Estimated by a model fitted to DFT

We ran surrogate HSE06 on interstitial Li next to interstitial N in diamond cubic Si in Fd-3m and found that its binding energy for Li_i^• + N_i′ -> (Li_i–N_i)^× (> 0 is attractive) is 1.37 eV.
When Ca on Ga's site next to interstitial K in β-Ga2O3 in C2/m is calculated with ML-estimated HSE06, the binding energy for Ca_Ga′ + K_i^• -> (Ca_Ga–K_i)^× (> 0 is attractive) is 0.6 eV.
When Zn on Mo's site next to interstitial Na in 2H-MoS2 in P63/mmc is calculated with ML-HSE06, the binding energy for Zn_Mo′′ + Na_i^• -> (Zn_Mo–Na_i)′ (> 0 is attractive) is 1.06 eV.
We ran surrogate HSE06 on the C-Mg pair (C_i–Mg_Si) in β-silicon nitride and found that its binding energy for Fermi energy at the conduction band edge (> 0 is attractive) is -1.55 eV.
We ran surrogate HSE06 on the Zn-W pair (Zn_Al–W_Al) in sapphire (alumina) and found that its binding energy for neutral pair from neutral constituents (> 0 is attractive) is 4.73 eV.
We ran surrogate HSE06 on the Li-F pair (Li_B–F_N) in h-boron nitride and found that its binding energy for F_N^•• + Li_B′′ -> (F_N–Li_B)^× (> 0 is attractive) is 5.77 eV.
When the Li-Y pair (Li_i–Y_La) in hexagonal lanthanum oxide in P-3m1, no. 164 is calculated with ML-HSE06, the binding energy for neutral pair from neutral constituents (> 0 is attractive) is 0.21 eV.
We ran surrogate HSE06 on the N-Mn pair (N_i–Mn_Hf) in monoclinic hafnium oxide and found that its binding energy for neutral pair from neutral constituents (> 0 is attractive) is 2.15 eV.